Machine-learning estimates, not calculations

{"formula": "bixbyite In2O3", "case": "Cl_i-Ni_i complex", "xc": "ML-HSE06", "remark": "shallow levels aren't counted", "+3/+2 level below the conduction band minimum [eV]": 0.84}
{"formula": "4H-SiC", "case": "single Al atom replacing C next to P substituting for Si", "xc": "ML-predicted HSE06", "remark": "shallow levels aren't counted", "transition level below conduction band (+2/+1) [eV]": 2.85}
{"formula": "theta-Al2O3", "case": "Ni_Al-Al_i complex", "xc": "ML-predicted HSE06", "remark": "shallow levels aren't counted", "+1/0 level below the conduction band minimum [eV]": 1.76}
{"formula": "HfZrO4", "sg": "Pc", "case": "interstitial C next to interstitial Li, an ordered alloy", "xc": "estimated HSE06", "remark": "shallow levels aren't counted", "charge transition level (+5/+1) below the conduction band minimum [eV]": 2.68}
{"formula": "monoclinic ZrO2", "sg": "P21/c", "case": "N on O's site next to interstitial O", "xc": "ML-estimated HSE06", "remark": "shallow levels aren't counted", "+6/+5 thermodynamic level below the CBM [eV]": 5.18}